Q: What does ML-r2SCAN give for ordered La5Sb0.5As0.5Pt2 (P6_3/mmc)?
A: The energy of formation is -1.05 eV per atom.

Q: What does ML-r2SCAN give for Li3SmBi2 (P-3m1)?
A: The energy of formation is -0.85 eV per atom.